Machine-learning estimates for known or invented materials (not simulated directly).

| formula | symmetry | case | method | remark | transition level above valence band (+1/0) [eV] |
|---|---|---|---|---|---|
| SrMg3Si3GeO12 | P-4m2 | V on Ge's site | ML-r2SCAN with HSE06 band edges | further charges may be stable | 3.04 |